ML-r2SCAN gives orthorhombic B₇RuY₃ (Cmcm, #63) an elastic constant (C33) of 392 GPa. ML-r²SCAN+rVV10 gives a film of Ca(001) on NaTaO₃(010) a spacing of 1.40 Å.